These calculated values have been blurred a little, so none is exact

| crystal | case | theory | transition level above valence band (+2/-2) [eV] |
|---|---|---|---|
| baddeleyite-type HfO₂ | defect pair of a tin atom occupying a hafnium lattice site and a carbon atom occupying an oxygen lattice site (Sn(Hf)–C(O)) | approximate HSE | 3.21 |